Learned estimates of DFT results:

When UW4C4 (P4/m) is calculated with ML-r²SCAN, the electrical resistivity at 300 K is 82 μΩ-cm.

We ran ML-r²SCAN on the (010) facet of MgO (Pbca) and found that its ionization potential is 5.5 eV.

When an IrSn/gallium nitride (10-10) Schottky contact is calculated with ML-r²SCAN with HSE06 band edges (remark: this method failed a lab check), the electron Schottky barrier is 1.3 eV.

We ran an ML model of the study of adsorption in HSE06 (starting from r²SCAN's structures) on the (041) facet of Nb₅Sc₆Zr₉ (Cmmm) and found that its DFT-HSE06 adsorption energy of atomic hydrogen is -1.2 eV.

When Hf3ZrSc7N9 (Cmme) is calculated with ML-r²SCAN, the estimated bandgap energy is 0.0 eV.

We ran ML-HSE06 on a learned potential's paths on interstitial Mg diffusion in IrMgNi₂ (P2₁/c) (path: the easiest) and found that its migration energy barrier is 0.5 eV.

When the (01-12) facet of Co₃Fe₂Sn (P-3m1) is calculated with ML-r²SCAN, the specific surface energy is 1.9 J/m².

We ran ML-r²SCAN+rVV10 on gold(001) deposited on TiO2-terminated barium titanate (001) (remark: this method failed a lab check) and found that its work of interfacial separation per unit area is 1.0 J/m².

We ran ML-r²SCAN+rVV10 on ordered LiBr₀.₅Cl₀.₅ (P4/mmm) (300 K) and found that its lattice thermal conductivity κ_pure of isotopically pure material is 2.5 W/mK.

When a dilute Pd dopant in Ag (R-3m) is calculated with ML-r²SCAN+rVV10, the ΔH_sol (elemental solute reference) is -0.1 eV.

We ran ML-HSE on Zn vacancy in ZnGeSb2 (I-42d) (remark: further charges may be stable) and found that its ε(+1/0) − Ev is 0.0 eV.

We ran ML-GGA-PBEsol on the (210) surface of Zr4Pd2O (Fd-3m) and found that its specific surface energy is 2.0 J/m².

When Ag₆O₃₁Sr₉W₆ (P-43m) (300 K) is calculated with ML-r²SCAN, the lattice thermal conductivity κ_pure of isotopically pure material is 0.9 W/mK.

When the point defect Si_Ga in AgGaSe₂ (I-42d) is calculated with ML-HSE (remark: further charges may be stable), the ε(+1/0) − Ev is 1.4 eV.

We ran ML-HSE on the point defect Eu_Li in LiNbO₃ (R3c) (remark: further charges may be stable) and found that its ε(+1/0) − Ev is 4.7 eV.

When the (011) surface of Ga(SO4)F (P-1) (from the bulk band edges) is calculated with ML-r²SCAN, the ionization potential is 10.3 eV.

We ran ML-r²SCAN+rVV10 on the (021) facet of HgS₃Zn₂ (Cmc2₁) (from the bulk band edges) and found that its ionization potential is 6.2 eV.

We ran ML-r²SCAN on the (2-1-12) facet of AlCu₂O₄Sc (P312) and found that its ionization potential is 4.7 eV.

When the interface of β-Al₁.₂₅Ga₀.₇₅O₃ with β-Al₁.₅In₀.₅O₃ (substrate: β-Al₁.₂₅Ga₀.₇₅O₃(001)) is calculated with an ML model of a dielectric-dependent hybrid with spin–orbit coupling (remark: this method failed a lab check), the conduction-band offset (second layer minus the first layer) is -0.5 eV.

When a trinickel boride/gallium nitride (000-1) Schottky contact is calculated with ML-r²SCAN with HSE06 band edges (remark: this method failed a lab check), the electron Schottky barrier is 0.7 eV.

We ran ML-r²SCAN+U on HMn₂O₅P (I-43d) and found that its conduction-band effective mass is 0.5 m0.

When Hf₁₆O₄₈OsZn₁₅ (R3) is calculated with ML-r²SCAN, the estimated bandgap energy is 1.9 eV.

When the (010) facet of B₂CoCr₂ (Cmmm) is calculated with ML-r²SCAN, the meta-GGA (r2SCAN) adsorption energy for *H is -0.7 eV.

We ran ML-r²SCAN+rVV10 on K2TaBr6 (P21/c) and found that its conduction-band effective mass is 3 m0.

We ran ML-r²SCAN on the (010) surface of Zn2VO3(PO4) (Cm) (from the bulk band edges) and found that its ionization potential is 7.5 eV.

When fcc cobalt(110)/anti-ThCr2Si2-type La₂BiO₂(101) is calculated with ML-r²SCAN+rVV10 (remark: this method failed a lab check), the interface separation energy is 1.9 J/m².

When amorphous As-Sb-Se-Te-Ge (29 at.% Sb, 24 at.% Se, 10 at.% Te and 8 at.% Ge, balance As) is calculated with ML-r²SCAN+D3 (remark: a learned potential made the glass), the formation energy E_f is 0.0 eV atom⁻¹.

We ran ML-r²SCAN with HSE06 band edges on a ScIr₂/aluminum phosphide (110) Schottky contact (remark: this method failed a lab check) and found that its electron Schottky barrier is 0.6 eV.

We ran ML-r²SCAN+rVV10 with HSE06 band edges on the point defect Hᵢ in ordered SiSe₀.₅S₁.₅ (Cm) (in the growth regime where the defect forms most readily) (remark: further charges may be stable) and found that its defect formation energy with EF halfway between the VBM and CBM is 2.0 eV.

We ran ML-r²SCAN on NASICON-type Hf₂KO₁₂P₃ and found that its conduction-band effective mass is 5 m0.

We ran ML-r²SCAN+rVV10 on ordered Hf₁.₅Zr₇.₅ThP₁₀ (P3m1) and found that its bulk elastic modulus is 142 GPa.

When amorphous barium boron calcium phosphorus oxide (Ba₀.₅₁B₀.₃Ca₀.₁₁P₀.₀₈O₁.₂₇) is calculated with ML-r²SCAN+rVV10 (remark: a learned potential made the glass), the ΔEf is -3.0 eV atom⁻¹.